Estimates, from a fitted model

Columns: ML-estimated elastic constant C44 [GPa]; ML-estimated bulk modulus [GPa]
HoNi2Au2C: 42 150
Cr2.94Mo0.06Si (Pm-3n): 140 180